Estimates from a network trained on simulations for real and hypothetical materials:

We ran ML-r²SCAN on Cu$_{12}$Si$_{8}$As$_{4}$Pd$_{3}$Ru$_{6}$ (C222) and found that its product of resistivity and mean free path is 25 ×10⁻¹⁶ Ω m².
We ran ML-r²SCAN on In$_{2}$CoW$_{9}$ (P4/mmm) and found that its cohesive energy is 6.5 eV atom⁻¹.